Estimated by a model fitted to DFT

With ML-HSE06, we obtain for the N_C-O_C complex in diamond a binding energy of the -1 complex of 4.43 eV.